| crystal | symmetry | system | functional | remark | result |
|---|---|---|---|---|---|
| Te0.81Ge0.1Si0.09 glass | - | - | an ML model of a learned potential | - | mass density (ρ) 5.19 g/cm³ |
| a-HfO2 with a Nb3Mg metal gate | - | - | ML-r2SCAN meta-GGA | a learned potential made the glass; this method failed a lab check | Φ_m,eff 3.38 eV |
| EuSi2 contact on BP(001) | - | - | ML-r2SCAN meta-GGA | - | areal energy density of the interface 0.43 J/m2 |
| interface of In0.5Ga0.5As0.0625Sb0.9375 with In0.5Al0.5As0.4375P0.5625 (substrate: In0.3125Ga0.6875Sb(001)) | - | - | ML-HSE06 + spin-orbit coupling | this method failed a lab check | conduction band offset ΔE_c (positive if lower in the first layer) 0.04 eV |
| triclinic CaO5Si2 | - | B_Si | ML-HSE06 hybrid DFT | further charges may be stable | (0/1-) acceptor level above the valence band 1.20 eV |
| intermetallic Sc5Ca7 | C2/m | (10-2) surface | ML-r2SCAN meta-GGA | - | vacuum work function 2.99 eV |
| CsCoNi2Ge3 (cesium cobalt nickel germanide) | P-3m1 | - | ML-r2SCAN meta-GGA | - | direction-averaged coefficient of linear thermal expansion (CLTE) at room temperature 16.1 ×10⁻⁶ K⁻¹ |
| PbS2 | Pnnm | (110) surface, from the bulk band edges | ML-r2SCAN meta-GGA | - | ionisation energy 4.72 eV |